{"compound": "P-4m2 InGaP2 (100) [zincblende (110)] with an I4/mmm Pt2Si (112) overlayer", "method": "ML-r²SCAN+rVV10 with HSE06 band edges", "remark": "this method failed a lab check", "φ_Bn [eV]": 0.82}
{"compound": "R-3m CuRhO2 (10-14) with a P-31m Ta2N (10-10) overlayer", "method": "ML-r²SCAN+rVV10 with HSE06 band edges", "remark": "this method failed a lab check", "φ_Bn [eV]": 1.13}
{"compound": "P4/nmm BaHCl (001) with a P6_3/mmc Tb (10-11) overlayer", "method": "ML-r²SCAN+rVV10 with HSE06 band edges", "remark": "this method failed a lab check; 4f levels left out", "φ_Bn [eV]": 0.56}
{"compound": "P2_1/c NdS2 (100) with a Fm-3m NbC (100) overlayer", "method": "ML-r²SCAN+rVV10 with HSE06 band edges", "remark": "this method failed a lab check; 4f levels left out", "φ_Bn [eV]": -0.36}
{"compound": "Pnnm In4Se3 (010) with an I4/mmm MoSi2 (001) overlayer", "method": "ML-r²SCAN+rVV10 with HSE06 band edges", "remark": "this method failed a lab check", "φ_Bn [eV]": 0.16}
{"compound": "P4_2/mnm GeO2 (100) with a Pmmn TaNi3 (010) overlayer", "method": "ML-r²SCAN+rVV10 with HSE06 band edges", "remark": "this method failed a lab check", "φ_Bn [eV]": 0.12}
{"compound": "Fm-3m NaCl (100) with a Pm-3m SrMg (110) overlayer", "method": "ML-r²SCAN+rVV10 with HSE06 band edges", "remark": "this method failed a lab check", "φ_Bn [eV]": 1.04}
{"compound": "Pnma TiSi(001) on Cmc21 Al4CO4(110)", "method": "ML-r²SCAN+rVV10 with HSE06 band edges", "remark": "this method failed a lab check", "φ_Bn [eV]": 2.15}